amorphous Si71Ga29 oxide
functional: ML-r²SCAN+rVV10
remark: a learned potential made the glass
energy of formation: -2.67 eV per atom

Ge₂₅Se₇₂S₃ glass (at.%)
functional: ML-r²SCAN+rVV10
remark: a learned potential made the glass
energy of formation: -0.14 eV per atom

(Ta₂O₅)₀.₃₇₅(TeO₂)₀.₃₆₈(Sc₂O₃)₀.₀₉₆(HfO₂)₀.₁₆₂ glass
functional: ML-r²SCAN+rVV10
remark: a learned potential made the glass
energy of formation: -2.74 eV per atom

Ag₃₉Pt₁₉C₃₇H₅ glass (at.%, 2.540 g/cm3)
functional: ML-r²SCAN+rVV10
remark: a learned potential made the glass
energy of formation: 0.24 eV per atom